Machine-learning estimates, not calculations

Q: What does estimated r2SCAN+rVV10 give for the Co$_{2}$MnGa(110)/YbSi$_{2}$(10-11) interface?
A: The interface separation energy is 2.97 J m⁻².

Q: What does estimated r2SCAN+rVV10 give for the SiO$_{2}$(111) (α-cristobalite structure)/Nb(110) interface (remark: this method failed a lab check: a work of adhesion's change between two substrates)?
A: The work of interfacial separation per unit area is 1.53 J m⁻².